KTlS2 in R-3m by ML-r2SCAN meta-GGA -> me*[001] 0.7 m_e
HfPRbS₅ in Cm, No. 8 by ML-r2SCAN+rVV10 -> me*[001] 1.9 m_e
Na₂NiO₄Ti in C2/m, No. 12 by ML-r2SCAN+U -> me*[001] 4 m_e
CsSeZrN in Pnma by ML-r2SCAN+rVV10 -> me*[001] 0.9 m_e
AcKO₄Sn in I4mm, No. 107 by ML-r2SCAN meta-GGA -> me*[001] 0.5 m_e
Cs5HF4 in I4/mmm by ML-r2SCAN+rVV10 -> me*[001] 1.1 m_e
Ga₂I₈Sn in P-1, No. 2 by ML-r2SCAN+rVV10 -> me*[001] 1.1 m_e
Al₂Cl₉Cs₃ in P6₃/mmc, No. 194 by ML-r2SCAN+U+rVV10 -> me*[001] 0.8 m_e
Ca₇GeN₆ in Pbcn, No. 60 by ML-r2SCAN meta-GGA -> me*[001] 0.4 m_e
BaBi₂Se₄ in R-3m, No. 166 by ML-r2SCAN+rVV10 -> me*[001] 1.1 m_e
BiCuO4 in Pnc2 by ML-r2SCAN+U -> me*[001] 1.4 m_e
strontium metaborate in Imma, No. 74 by ML-r2SCAN meta-GGA -> me*[001] 0.5 m_e
Ba₆Br₂IN₃ in P-3m1, No. 164 by ML-r2SCAN+rVV10 -> me*[001] 0.9 m_e
ClLaO₂Sr in Cmcm, No. 63 by ML-r2SCAN meta-GGA -> me*[001] 0.6 m_e
Ga₂S₅Sr₂ in Pbca, No. 61 by ML-r2SCAN meta-GGA -> me*[001] 0.7 m_e
As₃Ca₃Ga in Cmce, No. 64 by ML-r2SCAN+rVV10 -> me*[001] 0.5 m_e
Rb2NbF5Cl in I4mm by ML-r2SCAN+rVV10 -> me*[001] 20 m_e
C₁₄H₁₆CdCl₄As₂ in P2₁/c, No. 14 by ML-r2SCAN+rVV10 -> me*[001] 2.4 m_e
K4HgCdAsP in R3m by ML-r2SCAN meta-GGA -> me*[001] 0.5 m_e
Al₂As₂CsKO₇ in P2₁/m, No. 11 by ML-r2SCAN meta-GGA -> me*[001] 1.9 m_e
ordered Mg₀.₂Cd₀.₈O in I4/mmm, No. 139 by ML-r2SCAN meta-GGA -> me*[001] 0.19 m_e
KSbF6 in R-3 by ML-r2SCAN meta-GGA -> me*[001] 0.9 m_e
potassium zinc fluoride in Cmcm, No. 63 by ML-r2SCAN meta-GGA -> me*[001] 0.5 m_e
H₆K₂Zr in R-3, No. 148 by ML-r2SCAN+rVV10 -> me*[001] 4 m_e